| Crystal | Space group | Case | Theory | Result |
|---|---|---|---|---|
| FrRb3H4 | I4/mmm | - | ML-r2SCAN+rVV10 | ΔE to next CB 0.33 eV |
| YH2 | Fm-3m | - | ML-r2SCAN | volume-specific absorption cross-section σ$_{abs}$/V of a small sphere in H₂O (700–1350 nm) 29.9 μm²/μm³ |
| TlSnBiPbBr$_{4}$Cl$_{4}$ | P-1 | - | ML-r2SCAN+rVV10 | n-type DOS effective mass 1.01 m_e |
| Y5NaTe4 | I4/m | neutral Te vacancy | ML-r2SCAN | M$_{tot}$(with vacancy) − M$_{tot}$(pristine) 0.002 μB |